Approximate values: calculated results with some random noise added.

The value we adopt for the approximate r2SCAN+rVV10 with HSE06 band edges n-type SBH of Pnma Ni2Ge(100) on I-42d SiO2(110) (remark: this method failed a lab check: a barrier's change between two metals on one substrate) is about 4.27 eV.
Based on approximate r2SCAN with hybrid band edges, the CBO (In₀.₆Al₀.₄O₁.₅ relative to GaN) for amorphous In₀.₆Al₀.₄O₁.₅ on a gallium nitride substrate (remark: a learned potential made the glass; this method failed a lab check: barrier for electrons) is estimated at -0.69 eV.
In approximate r2SCAN with HSE06 band edges, the n-type SBH associated with silicon (001) covered by RhBi₂ (remark: this method failed its lab check) is 0.40 eV.
The n-type SBH obtained with approximate r2SCAN with HSE06 band edges for Re3B on c-BN(001) (remark: this method failed its lab check) is about 3.62 eV.
For trigonal CaMg₂As₂ (0001) covered by orthorhombic dicobalt silicide (101) (remark: this method failed a lab check: a barrier's change between two metals on one substrate), the n-type SBH expected from approximate r2SCAN+rVV10 with HSE06 band edges is 1.17 eV.
The n-type SBH for cubic potassium fluoride (100) covered by orthorhombic Pd₃Te₂ (010) (remark: this method failed a lab check: a barrier's change between two metals on one substrate), according to approximate r2SCAN+rVV10 with HSE06 band edges, is about 3.6 eV.
The short answer is that the approximate r2SCAN with hybrid band edges CBO (La₁O₀.₉₁N₀.₃₉ relative to InSb) for amorphous La1O0.91N0.39 on InSb (remark: a learned potential made the glass; this method failed its lab check) is 2.00 eV.
Entry for Cmcm TiSi2(010) on R-3 ZnTiO3(10-14) (remark: this method failed a lab check: a barrier's change between two metals on one substrate): approximate r2SCAN+rVV10 with HSE06 band edges n-type SBH = about 1.19 eV.
Approximate r2SCAN+rVV10 with HSE06 band edges puts the n-type SBH for single-layer WSi₂N₄ supported on zirconium (101̄0) (remark: the sheet didn't stay whole; this method failed a lab check: a barrier's change between two contacts, against spectra) at 0.39 eV.
